Predictions of a model fitted to DFT for possibly hypothetical materials

## NiRuV6 [Pm-3, no. 200]
ML-r²SCAN, quasi-harmonic to first order results
mean linear thermal expansion coefficient at room temperature from r2SCAN: 6.6 ×10⁻⁶ K⁻¹

## NdCuO2 [R-3m]
ML-r²SCAN, quasi-harmonic to first order results
mean linear thermal expansion coefficient at room temperature from r2SCAN: 2.2 ×10⁻⁶ K⁻¹

## SnOClH [C2/m, no. 12]
ML-r²SCAN+rVV10, quasi-harmonic to first order results
mean linear thermal expansion coefficient at room temperature from r2SCAN: 24.2 ×10⁻⁶ K⁻¹

## Cu2MnAl [Fm-3m]
ML-DFT-r2SCAN results
direction-averaged coefficient of linear thermal expansion (CLTE) at room temperature: 14.9 ×10⁻⁶ K⁻¹

## Zr3LaN4 [P63/mmc, no. 194]
ML-r²SCAN, quasi-harmonic to first order results
mean linear thermal expansion coefficient at room temperature from r2SCAN: 7.2 ×10⁻⁶ K⁻¹

## Nd3Ca3NaSi6O20 [Ama2, no. 40]
ML-r²SCAN, quasi-harmonic to first order results
mean linear thermal expansion coefficient at room temperature from r2SCAN: 7.4 ×10⁻⁶ K⁻¹

## alpha-Ge3N4
ML-r²SCAN, quasi-harmonic to first order results
mean linear thermal expansion coefficient at room temperature from r2SCAN: 1.8 ×10⁻⁶ K⁻¹

## HgCa7Ge8O24 [P-1, no. 2]
ML-r²SCAN, quasi-harmonic to first order results
mean linear thermal expansion coefficient at room temperature from r2SCAN: 8.6 ×10⁻⁶ K⁻¹

## ZnSiSeO6 [P312, no. 149]
ML-r²SCAN, quasi-harmonic to first order results
mean linear thermal expansion coefficient at room temperature from r2SCAN: 8.4 ×10⁻⁶ K⁻¹

## Ni20Mg3P6 [Fm-3m, no. 225]
ML-DFT-r2SCAN results
direction-averaged coefficient of linear thermal expansion (CLTE) at room temperature: 12.2 ×10⁻⁶ K⁻¹

## Sn3Mo2Zr4C3 [P-1, no. 2]
ML-r²SCAN, quasi-harmonic to first order results
mean linear thermal expansion coefficient at room temperature from r2SCAN: 7.6 ×10⁻⁶ K⁻¹

## cation-ordered wurtzite WZn3N4
ML-DFT-r2SCAN results
direction-averaged coefficient of linear thermal expansion (CLTE) at room temperature: 5.4 ×10⁻⁶ K⁻¹

## ZrAl4C4 [P-3m1]
ML-r²SCAN, quasi-harmonic to first order results
mean linear thermal expansion coefficient at room temperature from r2SCAN: 5.9 ×10⁻⁶ K⁻¹

## Y5P4Se [Immm]
ML-DFT-r2SCAN results
direction-averaged coefficient of linear thermal expansion (CLTE) at room temperature: 9.6 ×10⁻⁶ K⁻¹

## MnSi [P213, no. 198]
ML-DFT-r2SCAN results
direction-averaged coefficient of linear thermal expansion (CLTE) at room temperature: 9.8 ×10⁻⁶ K⁻¹

## Ga2ZnGeAs4 [I-4, no. 82]
ML-r²SCAN+rVV10, quasi-harmonic to first order results
mean linear thermal expansion coefficient at room temperature from r2SCAN: 6.6 ×10⁻⁶ K⁻¹

## TiCuS2 [Fm-3m, no. 225]
ML-r²SCAN+rVV10 results
direction-averaged coefficient of linear thermal expansion (CLTE) at room temperature: 15.4 ×10⁻⁶ K⁻¹

## SnNi6GaAl2C10 [Immm, no. 71]
ML-r²SCAN, quasi-harmonic to first order results
mean linear thermal expansion coefficient at room temperature from r2SCAN: 7.9 ×10⁻⁶ K⁻¹

## InY7O12 [Pm, no. 6]
ML-DFT-r2SCAN results
direction-averaged coefficient of linear thermal expansion (CLTE) at room temperature: 6.9 ×10⁻⁶ K⁻¹

## Al8As7N [F-43m]
ML-DFT-r2SCAN results
direction-averaged coefficient of linear thermal expansion (CLTE) at room temperature: 5.0 ×10⁻⁶ K⁻¹

## SrCaLa2O2F6 [R3m]
ML-r²SCAN, quasi-harmonic to first order results
mean linear thermal expansion coefficient at room temperature from r2SCAN: 16.6 ×10⁻⁶ K⁻¹

## Pd3Ac3As4 [I-43d, no. 220]
ML-r²SCAN, quasi-harmonic to first order results
mean linear thermal expansion coefficient at room temperature from r2SCAN: 14.5 ×10⁻⁶ K⁻¹

## C4H8AgNO4S2 [P21/c]
ML-DFT-r2SCAN results
direction-averaged coefficient of linear thermal expansion (CLTE) at room temperature: 22.9 ×10⁻⁶ K⁻¹

## GaLaBaO4 [P212121, no. 19]
ML-r²SCAN, quasi-harmonic to first order results
mean linear thermal expansion coefficient at room temperature from r2SCAN: 11.0 ×10⁻⁶ K⁻¹

## SrCaAl4Sn2 [P4/mmm]
ML-r²SCAN, quasi-harmonic to first order results
mean linear thermal expansion coefficient at room temperature from r2SCAN: 18.4 ×10⁻⁶ K⁻¹

## CaAl2Ge2O8 [C2/m]
ML-DFT-r2SCAN results
direction-averaged coefficient of linear thermal expansion (CLTE) at room temperature: 4.0 ×10⁻⁶ K⁻¹

## ZnHf2N [P63/mmc, no. 194]
ML-r²SCAN+rVV10, quasi-harmonic to first order results
mean linear thermal expansion coefficient at room temperature from r2SCAN: 8.0 ×10⁻⁶ K⁻¹

## Ac2SbO [P-6m2]
ML-r²SCAN, quasi-harmonic to first order results
mean linear thermal expansion coefficient at room temperature from r2SCAN: 11.2 ×10⁻⁶ K⁻¹

## CuPd [P4/nmm, no. 129]
ML-r²SCAN, quasi-harmonic to first order results
mean linear thermal expansion coefficient at room temperature from r2SCAN: 13.3 ×10⁻⁶ K⁻¹

## Pb3Ti5 [P63/mcm, no. 193]
ML-DFT-r2SCAN results
direction-averaged coefficient of linear thermal expansion (CLTE) at room temperature: 10.8 ×10⁻⁶ K⁻¹

## SnCu6ZnS2O4 [I4mm, no. 107]
ML-DFT-r2SCAN results
direction-averaged coefficient of linear thermal expansion (CLTE) at room temperature: 11.8 ×10⁻⁶ K⁻¹

## Re2Li2H2O9 [P-3c1, no. 165]
ML-r²SCAN, quasi-harmonic to first order results
mean linear thermal expansion coefficient at room temperature from r2SCAN: 25.4 ×10⁻⁶ K⁻¹